Surrogate-model predictions

| compound | functional | work per unit area to separate the interface into two free surfaces [J m-2] |
|---|---|---|
| P63/mmc VP(10-10) on Pm-3m ScAl3(100) | ML-estimated r2SCAN+rVV10 | 2.44 |